ML-r2SCAN+rVV10 predicts that Ni3ZrDyGe3 (space group P63mc) has a bulk modulus of 146 GPa.
ML-r2SCAN meta-GGA predicts that IrRh5As3 (space group Imm2) has a bulk modulus of 219 GPa.
ML-r2SCAN meta-GGA predicts that PbZn2ZrO6 (space group Pm) has a bulk modulus of 147 GPa.
ML-r2SCAN meta-GGA gives Al10Mn2La (space group Cmcm) a bulk modulus of 83 GPa.
ML-r2SCAN+rVV10 gives HgAg2GeS4 (space group Pc) a bulk modulus of 59 GPa.
ML-r2SCAN+rVV10 predicts that InLuBa2Se5 (space group Cmc21) has a bulk modulus of 41.9 GPa.
ML-r2SCAN meta-GGA predicts that Pd3Fe9Ta3Ba4 (space group R-3) has a bulk modulus of 56 GPa.
ML-r2SCAN meta-GGA gives ZnLa2S4 (space group Cmce) a bulk modulus of 71 GPa.